ML-r2SCAN predicts that Ag2ScSi4O10F (I4/m) has an ε_∞ of 2.84.
ML-r2SCAN+rVV10 gives non-crystalline B2C3 (3.042 g/cc) (remark: a learned potential made the glass) an E_form of 0.50 eV/atom.
ML-DD-r2SCANH with spin-orbit coupling gives Ni2AsO4Br (C2/m) an estimated electronic band gap of 4.52 eV.
ML-r2SCAN with HSE06 band edges gives Bi-site Fe in russellite Bi2WO6 (under the most favorable growth conditions for the defect) (remark: further charges may be stable) a formation energy (E_F = E_g/2) of 1.50 eV.